Neural-network predictions for real and hypothetical materials.

Bi2Si2O7 (P21/m, #11)
functional: ML-r2SCAN+rVV10
bulk modulus: 75 GPa

InGa3P4 (P-43m, #215), P vacancy (V_P)
functional: ML-r2SCAN with HSE06 band edges
remark: further charges may be stable
acceptor level (0/-) above Ev: 1.23 eV

V6MoAl (Amm2)
functional: ML-r²SCAN
predicted E_gap: 0.00 eV

α-FeSi2/Cd2SeTe (110) Schottky junction
functional: ML-r²SCAN
energy per unit interface area: 1.80 J m-2

stack of two Pt2TlS3 monolayers
functional: ML-r2SCAN+rVV10
remark: this method failed a lab check
interlayer separation energy: 0.486 J m-2

ZrSiTe/single-layer PbI2 contact
functional: ML-r2SCAN+rVV10
Wad (unrelaxed): 0.19 J m-2

Mg4Nb2O9 (0001) (P-3c1) on a RbLaS2 (10-14) (R-3m) substrate
functional: ML-r2SCAN+rVV10 with HSE06 band edges
hole barrier from Mg4Nb2O9 into RbLaS2: -1.95 eV

PdSn2F6 (P21)
functional: ML-HSE06
predicted E_gap: 2.69 eV

Cmc21 Si2N2O(110) on F-43m BeSe(110)
functional: ML-r2SCAN+rVV10 with HSE06 band edges
hole barrier from Si2N2O into BeSe: -1.36 eV

C3H4FeO5 (Pc), (10-1) surface, from the bulk band edges
functional: ML-r²SCAN
valence band maximum below the vacuum level: 4.54 eV

A15 molybdenum, Si at infinite dilution
functional: ML-r²SCAN
heat of solution ΔH_sol from the pure element: -0.81 eV

GeSbBr8 (C2)
functional: ML-r2SCAN+rVV10
predicted E_gap: 0.58 eV

InGaAs (In fraction 0.1875)/InAlAs (In fraction 0.5625) heterojunction, (001) orientation, at the in-plane lattice constant of AlAs
functional: ML-HSE06+SOC
remark: this method failed a lab check
electron barrier from In0.1875Ga0.8125As into In0.5625Al0.4375As: 0.23 eV

a-Si0.72Al0.28O0.84N0.68
functional: ML-r2SCAN+rVV10
remark: a learned potential made the glass
ΔEf: -2.08 eV atom⁻¹

a-Se51Ge27Si22
functional: ML-r2SCAN+D3
remark: a learned potential made the glass
formation energy E_f: -0.18 eV atom⁻¹

Pnnm OsP2(010) on I-42d CuGaSe2(103)
functional: ML-r2SCAN+rVV10
remark: this method failed a lab check
work of interfacial separation: 1.22 J m-2

Pt3Sn(111) on Si3N4(10−10) (β-silicon nitride structure)
functional: ML-r2SCAN+rVV10 with HSE06 band edges
n-SBH: 4.08 eV

BaTiO3 (110) (P4mm) on a CuGaS2 (110) (I-42d) substrate
functional: ML-r2SCAN+rVV10 with HSE06 band edges
hole barrier from BaTiO3 into CuGaS2: -2.63 eV

NiBeAs (F-43m, #216)
functional: ML-r²SCAN
remark: without LO-TO splitting
highest optical phonon frequency at Γ: 410 cm⁻¹

La (001)/LiF (001)
functional: ML-r2SCAN+rVV10 with HSE06 band edges
n-SBH: 4.30 eV

stack of two Sb3Te4 monolayers
functional: ML-r2SCAN+rVV10
remark: this method failed a lab check
interlayer separation energy: 0.353 J m-2

FrCrN2 (Fd-3m, #227)
functional: ML-r²SCAN
ρ(300 K): 51 μΩ-cm

Fe3Si8Pt24N (P-62m)
functional: ML-r²SCAN
predicted E_gap: 0.00 eV

InAlAs (In fraction 0.75)/Al0.5Ga0.5P0.5Sb0.5 heterojunction, (001) orientation, at the in-plane lattice constant of In0.5Al0.5As
functional: ML-HSE06+SOC
remark: this method failed a lab check
electron barrier from In0.75Al0.25As into Al0.5Ga0.5P0.5Sb0.5: 0.60 eV

Al2CaPt9 (P4/mmm, #123)
functional: ML-r²SCAN
Drude plasma energy ħΩ_p: 4.55 eV

Mg2InPN4 (Pmn21, #31), substitutional vanadium on the Mg site
functional: ML-HSE06
remark: further charges may be stable
donor level (+/0) above Ev: 2.74 eV

Mn3Zn3GaNi(112) surface (P-4m2, #115)
functional: ML-r²SCAN
work function Φ: 4.49 eV

CsAuPaTe3 (Cmcm, #63)
functional: ML-r2SCAN+rVV10
predicted E_gap: 0.74 eV

Sn (P63/mmc), dilute Ga solute
functional: ML-r2SCAN+rVV10
heat of solution ΔH_sol from the pure element: 0.32 eV

a-Ta2O5-La2O3-PbO (30.5 mol% PbO and 23.7 mol% La2O3, balance Ta2O5)
functional: ML-r²SCAN
remark: a learned potential made the glass
low-frequency dielectric constant: 21.0

amorphous Sr53Ta47 oxide
functional: ML-r2SCAN+rVV10
remark: a learned potential made the glass
mass density: 6.24 g/cc

amorphous As58Si8Se21Te13
functional: an ML model of a learned potential
mass density: 4.40 g/cc